Estimated by a model fitted to DFT

{"formula": "VIr3(110) [Pm-3m]/PrHg(111) [Pm-3m] junction", "xc": "surrogate r2SCAN+rVV10", "work of separation [J m⁻²]": 3.76}
{"formula": "SiC2N4(110) [Pn-3m]/MgSe2(110) [Pa-3] junction", "xc": "surrogate r2SCAN+rVV10", "work of separation [J m⁻²]": 0.71}
{"formula": "CuAu(101) coating on ZrC(001)", "xc": "surrogate r2SCAN+rVV10", "remark": "this method has passed no lab check, and failed one on pairs that react", "work of separation [J m⁻²]": 2.13}
{"formula": "LaCuOS(102) [P4/nmm]/ScF3(110) [Pm-3m] junction", "xc": "surrogate r2SCAN+rVV10", "work of separation [J m⁻²]": 0.86}
{"formula": "Ba3P4(010) [Fdd2]/AlGaN2(010) [Pmc21] [wurtzite (10-10)] junction", "xc": "surrogate r2SCAN+rVV10", "work of separation [J m⁻²]": 1.02}
{"formula": "R-3m Bi4Se3(0001) on I-42d SiO2(110)", "xc": "surrogate r2SCAN+rVV10", "remark": "this method failed a lab check: work of separation", "work of separation [J m⁻²]": 0.68}
{"formula": "Ru(0001) [P63/mmc]/TbAs(100) [Fm-3m] junction", "xc": "surrogate r2SCAN+rVV10", "work of separation [J m⁻²]": 2.82}
{"formula": "ThTe(100) [Pm-3m]/NbIr3(111) [Pm-3m] junction", "xc": "surrogate r2SCAN+rVV10", "work of separation [J m⁻²]": 4.46}
{"formula": "HoTe(100) [Fm-3m]/HfC(100) [Fm-3m] junction", "xc": "surrogate r2SCAN+rVV10", "work of separation [J m⁻²]": 1.13}
{"formula": "Im-3m W(110) on C2/m As2Te3(201)", "xc": "surrogate r2SCAN+rVV10", "remark": "this method failed a lab check: work of separation", "work of separation [J m⁻²]": 2.7}
{"formula": "Pt2Si3(0001) [P63/mmc]/SrWO4(112) [I41/a] junction", "xc": "surrogate r2SCAN+rVV10", "remark": "this method failed a lab check: work of separation", "work of separation [J m⁻²]": 0.85}
{"formula": "Mo2GaC(10-10) [P63/mmc]/Ta2Si(211) [I4/mcm] junction", "xc": "surrogate r2SCAN+rVV10", "work of separation [J m⁻²]": 2.98}
{"formula": "HfGe2(010) [Cmcm]/NiSi2(110) [Fm-3m] junction", "xc": "surrogate r2SCAN+rVV10", "work of separation [J m⁻²]": 2.7}
{"formula": "CaCO3(0001) [R-3c]/LiNbO2(0001) [P63/mmc] junction", "xc": "surrogate r2SCAN+rVV10", "work of separation [J m⁻²]": 0.74}
{"formula": "Pmc21 AlGaN2(010) [wurtzite (10-10)] on P-3m1 Cs2PtC2(11-20)", "xc": "surrogate r2SCAN+rVV10", "work of separation [J m⁻²]": 0.82}
{"formula": "PaAs2(001) [P4/nmm]/Sb2Se3(100) [Pnma] junction", "xc": "surrogate r2SCAN+rVV10", "remark": "this method failed a lab check: work of separation", "work of separation [J m⁻²]": 0.54}